ML-r2SCAN predicts that Hf4Zr15N20 in C2/c has a bulk modulus of 261 GPa.